Q: What does ML-r2SCAN+U give for Rb2NaRhF6 (No. 166)?
A: The vibrational free energy at 298 K is -4 meV/atom.

Task: estimate the ML-r²SCAN result for AsNbO4 (No. 13) (300 K).
Answer: 90% quantile of the κL-weighted phonon frequency distribution 318 1/cm